- interface of In₀.₅₆₂₅Al₀.₄₃₇₅As₀.₄₃₇₅P₀.₅₆₂₅ with In₀.₅Al₀.₃₁₂₅Ga₀.₁₈₇₅As, coherently strained to (001)-oriented InP: ML-HSE06 + spin-orbit coupling (remark: this method failed a lab check) electron barrier from the first layer into the second -0.37 eV
- interface of Al₀.₈₇₅Ga₀.₁₂₅As with AlAs₀.₅₆₂₅Sb₀.₄₃₇₅, coherently strained to (001)-oriented GaAs: ML-HSE06 + spin-orbit coupling (remark: this method failed a lab check) electron barrier from the first layer into the second -0.12 eV
- interface of In₀.₃₁₂₅Ga₀.₆₈₇₅As₀.₄₃₇₅P₀.₅₆₂₅ with Al₀.₁₈₇₅Ga₀.₈₁₂₅As, coherently strained to (001)-oriented GaAs: ML-HSE06 + spin-orbit coupling (remark: this method failed a lab check) electron barrier from the first layer into the second 0.10 eV
- interface of GaAs₀.₂₅Sb₀.₇₅ with zinc telluride, coherently strained to (110)-oriented AlP₀.₃₁₂₅Sb₀.₆₈₇₅: ML-HSE06 + spin-orbit coupling (remark: this method failed a lab check) electron barrier from the first layer into the second 0.77 eV
- Si/Si0.5Ge0.375Sn0.125 on AlP(001): ML-HSE06 + spin-orbit coupling (remark: this method failed a lab check) electron barrier from the first layer into the second 0.10 eV
- interface of Al₀.₁₈₇₅Ga₀.₈₁₂₅As₀.₈₇₅P₀.₁₂₅ with Al₀.₁₂₅Ga₀.₈₇₅As, coherently strained to (001)-oriented AlAs₀.₃₁₂₅P₀.₆₈₇₅: ML-HSE06 + spin-orbit coupling (remark: this method failed a lab check) electron barrier from the first layer into the second -0.08 eV
- interface of In₀.₈₁₂₅Ga₀.₁₈₇₅As with Al₀.₄₃₇₅Ga₀.₅₆₂₅Sb, coherently strained to (001)-oriented GaSb: ML-HSE06 + spin-orbit coupling (remark: this method failed a lab check) electron barrier from the first layer into the second 1.27 eV
- interface of Zn₀.₁₂₅Cd₀.₈₁₂₅Mg₀.₀₆₂₅Te with Zn₀.₄₃₇₅Cd₀.₅₆₂₅Te, coherently strained to (001)-oriented CdTe: ML-HSE06 + spin-orbit coupling (remark: this method failed a lab check) electron barrier from the first layer into the second 0.06 eV
- interface of Si₀.₂₅Ge₀.₆₂₅Sn₀.₁₂₅ with Si₀.₈₄₃₇₅Ge₀.₁₅₆₂₅, coherently strained to (001)-oriented Si₀.₈₁₂₅Ge₀.₁₈₇₅: ML-HSE06 + spin-orbit coupling (remark: this method failed a lab check) electron barrier from the first layer into the second -0.17 eV
- interface of Zn₀.₆₈₇₅Cd₀.₃₁₂₅Se with Zn₀.₅₆₂₅Cd₀.₁₈₇₅Mg₀.₂₅S₀.₆₂₅Se₀.₃₇₅, coherently strained to (001)-oriented InP: ML-HSE06 + spin-orbit coupling (remark: this method failed a lab check) electron barrier from the first layer into the second 0.31 eV
- interface of zinc oxide with In₀.₁₂₅Ga₀.₈₇₅N, coherently strained to (0001)-oriented GaN: ML-HSE06 + spin-orbit coupling (remark: this method failed a lab check) electron barrier from the first layer into the second 0.00 eV
- interface of Hg₀.₇₅Cd₀.₂₅Se with In₀.₆₂₅Ga₀.₃₇₅As₀.₄₃₇₅Sb₀.₅₆₂₅, coherently strained to (001)-oriented GaSb: ML-HSE06 + spin-orbit coupling (remark: this method failed a lab check) electron barrier from the first layer into the second 0.70 eV
- MgS0.125Se0.875/In0.4375Al0.3125Ga0.25As on GaSb(110): ML-HSE06 + spin-orbit coupling (remark: this method failed a lab check) electron barrier from the first layer into the second -0.88 eV
- interface of In₀.₁₂₅Ga₀.₈₇₅Sb with Zn₀.₆₈₇₅Mg₀.₃₁₂₅Se₀.₆₂₅Te₀.₃₇₅, coherently strained to (001)-oriented InAs: ML-HSE06 + spin-orbit coupling (remark: this method failed a lab check) electron barrier from the first layer into the second 0.17 eV
- interface of gallium phosphide with aluminum arsenide, coherently strained to (110)-oriented GaAs: ML-HSE06 + spin-orbit coupling (remark: this method failed a lab check) electron barrier from the first layer into the second -0.02 eV
- interface of In₀.₂₅Al₀.₅Ga₀.₂₅N with In₀.₁₂₅Al₀.₈₇₅N, coherently strained to (0001)-oriented GaN: ML-HSE06 + spin-orbit coupling (remark: this method failed a lab check) electron barrier from the first layer into the second 0.81 eV
- interface of aluminum phosphide with AlAs₀.₃₁₂₅P₀.₆₈₇₅, coherently strained to (001)-oriented GaAs: ML-HSE06 + spin-orbit coupling (remark: this method failed a lab check) electron barrier from the first layer into the second 0.12 eV
- Si0.71875Ge0.21875Sn0.0625/MgS on Si0.125Ge0.875(110): ML-HSE06 + spin-orbit coupling (remark: this method failed a lab check) electron barrier from the first layer into the second 0.65 eV
- interface of In₀.₇₅Ga₀.₂₅As with In₀.₂₅Al₀.₇₅As₀.₈₁₂₅Sb₀.₁₈₇₅, coherently strained to (001)-oriented InP: ML-HSE06 + spin-orbit coupling (remark: this method failed a lab check) electron barrier from the first layer into the second 1.00 eV
- In0.75Al0.25As/In0.375Al0.1875Ga0.4375Sb on InAs0.8125Sb0.1875(110): ML-HSE06 + spin-orbit coupling (remark: this method failed a lab check) electron barrier from the first layer into the second 0.87 eV
- interface of Zn₀.₈₇₅Mg₀.₁₂₅Se₀.₂₅Te₀.₇₅ with In₀.₃₇₅Ga₀.₆₂₅As, coherently strained to (001)-oriented InP: ML-HSE06 + spin-orbit coupling (remark: this method failed a lab check) electron barrier from the first layer into the second -1.09 eV
- interface of gallium nitride with Mg₀.₂₅Cd₀.₂₅Zn₀.₅O, coherently strained to (0001)-oriented GaN: ML-HSE06 + spin-orbit coupling (remark: this method failed a lab check) electron barrier from the first layer into the second -0.63 eV
- interface of InAs₀.₉₃₇₅Sb₀.₀₆₂₅ with GaAs₀.₃₁₂₅Sb₀.₆₈₇₅, coherently strained to (001)-oriented GaP: ML-HSE06 + spin-orbit coupling (remark: this method failed a lab check) electron barrier from the first layer into the second 0.66 eV
- interface of GaAs₀.₂₅Sb₀.₇₅ with In₀.₅₆₂₅Al₀.₄₃₇₅As₀.₁₂₅P₀.₈₇₅, coherently strained to (001)-oriented ZnTe: ML-HSE06 + spin-orbit coupling (remark: this method failed a lab check) electron barrier from the first layer into the second 0.24 eV
- Hg0.375Cd0.625S/Hg0.375Cd0.625S0.875Te0.125 on MgSe0.875Te0.125(001): ML-HSE06 + spin-orbit coupling (remark: this method failed a lab check) electron barrier from the first layer into the second 0.00 eV
- interface of Zn₀.₇₅Mg₀.₂₅S₀.₅Se₀.₅ with MgS₀.₅Se₀.₅, coherently strained to (001)-oriented In₀.₁₂₅Ga₀.₈₇₅P: ML-HSE06 + spin-orbit coupling (remark: this method failed a lab check) electron barrier from the first layer into the second 0.19 eV
- interface of Hg₀.₅Cd₀.₅S with InAs₀.₄₃₇₅P₀.₅₆₂₅, coherently strained to (001)-oriented GaSb: ML-HSE06 + spin-orbit coupling (remark: this method failed a lab check) electron barrier from the first layer into the second 0.33 eV
- interface of indium phosphide with InAs₀.₇₅Sb₀.₂₅, coherently strained to (110)-oriented InAs: ML-HSE06 + spin-orbit coupling (remark: this method failed a lab check) electron barrier from the first layer into the second -0.17 eV
- interface of In₀.₃₁₂₅Al₀.₆₈₇₅As with In₀.₇₅Al₀.₂₅As₀.₃₇₅P₀.₆₂₅, coherently strained to (001)-oriented GaAs: ML-HSE06 + spin-orbit coupling (remark: this method failed a lab check) electron barrier from the first layer into the second -0.23 eV
- interface of Si₀.₁₅₆₂₅Ge₀.₈₄₃₇₅ with Si₀.₄₃₇₅Ge₀.₅₆₂₅, coherently strained to (001)-oriented Si₀.₆₈₇₅Ge₀.₃₁₂₅: ML-HSE06 + spin-orbit coupling (remark: this method failed a lab check) electron barrier from the first layer into the second -0.11 eV
- interface of In₀.₆₂₅Ga₀.₃₇₅As with MgS₀.₆₈₇₅Se₀.₃₁₂₅, coherently strained to (001)-oriented GaAs: ML-HSE06 + spin-orbit coupling (remark: this method failed a lab check) electron barrier from the first layer into the second 1.00 eV
- interface of Al₀.₈₇₅Ga₀.₁₂₅As with ZnS₀.₂₅Te₀.₇₅, coherently strained to (001)-oriented GaAs: ML-HSE06 + spin-orbit coupling (remark: this method failed a lab check) electron barrier from the first layer into the second 0.22 eV